Machine-learning estimates, not calculations

Formula & Space group & Case & Functional & Result \\
\hline
wurtzite GaN & P63mc & interstitial Be paired with a Cl interstitial & ML-predicted HSE06 & binding energy of the complex formed via Be_i(+2) + Cl_i(-1) → Be_i–Cl_i(+1) 1.6 eV \\
monoclinic HfO2 & - & nearest-neighbor pair of a Li atom at an interstitial site and an extra, interstitial Cu atom & surrogate HSE06 & defect-pair binding energy for Cu_i(+2) + Li_i(+1) → Cu_i–Li_i(+3) -0.28 eV \\
diamond cubic Si & Fd$\bar{3}$m, cubic & defect pair of vanadium at an interstitial site and hydrogen at an interstitial site & surrogate DFT-HSE06 & binding energy of the complex (positive means attraction) for neutral defects 2.19 eV \\
α-quartz SiO2 & - & nearest-neighbour configuration of the C interstitial and a vacancy on the Si sublattice & estimated HSE06 & binding energy of the neutral pair 6.48 eV \\
wurtzite AlN & P63mc & Na on the Al site next to a Na atom occupying an Al site & estimated HSE06 & energy gain upon Na_Al(0) + Na_Al(+1) → Na_Al–Na_Al(+1) 0.97 eV \\
α-Al2O3 & - & complex of a Hf_Al substitution and a beryllium atom at an interstitial site & ML-estimated HSE06 & E_B (neutral) 1.51 eV \\
4H-silicon carbide & - & pair made of a F interstitial defect and a vanadium interstitial defect & estimated HSE06 & binding energy E_b (isolated defects minus complex) for (F_i-vanadium_i) (q = 0) from F_i (q = -1) + vanadium_i (q = +1) 1.2 eV \\
β-Ga2O3 & - & Be on Ga's site next to Mo on Ga's site & ML-predicted HSE06 & pair binding energy (Be_Ga(-1) + Mo_Ga(+3) → Be_Ga–Mo_Ga(+2)) 1.4 eV \\
bixbyite In2O3 & - & single N atom replacing O directly beside Si substituting for O & ML-HSE06 & binding energy when E_F lies at mid-gap 2.53 eV \\
cubic Y2O3 & - & nearest-neighbour pair of the Te-on-O substitution and one Ge atom in place of a host Y atom & ML-predicted HSE06 & binding energy for all-neutral constituents 1.46 eV \\
InGaZnO4 & P2/m & interstitial beryllium beside arsenic replacing an indium atom, an ordered alloy & ML-estimated HSE06 & binding energy of the +4 complex -0.94 eV \\
Hf0.5Zr0.5O2 in hafnia's polar orthorhombic form, with Hf and Zr in alternate (001) planes & - & In on Hf's site next to Y on Hf's site & ML-estimated HSE06 & binding energy (positive if they attract) (In_Hf(-1) + Y_Hf(-1) → In_Hf–Y_Hf(-2)) -0.15 eV \\
CuAu-I ordered InGaAs2 & P-4m2 & S in place of one As atom beside substitutional Cu on the Ga sublattice, an ordered alloy & ML-predicted HSE06 & binding energy of the complex formed via Cu_Ga(-2) + S_As(+1) → Cu_Ga–S_As(-1) 0.9 eV \\
baddeleyite (ZrO2) & - & K_i interstitial beside In in place of one Zr atom & estimated HSE06 & binding energy (positive if they attract) (Fermi level at the conduction band's bottom) 0.43 eV \\
hexagonal La2O3 & P-3m1 & complex of Cu occupying one La site and the Na_i defect at nearest-neighbour separation & ML-HSE06 & stabilization energy of the pair in Cu_La(-2) + Na_i(-1) → Cu_La–Na_i(-3) 1.33 eV \\
diamond & - & 1NN complex of interstitial K with one Mg atom in place of a host C atom & surrogate HSE06 & neutral-state association energy 5.95 eV \\